Compound  Symmetry  Theory  Predicted electronic band gap [eV]
Te₂AuO₂  No. 139  ML-HSE  0.0
Sc7CaV7O28(CO4)  Fmm2  ML-HSE  3.7
Ga24SnSi7C8N24  Cm  ML-HSE  3.5
GaSc₄Y₆Se₂S₃  No. 156  ML-HSE  0.0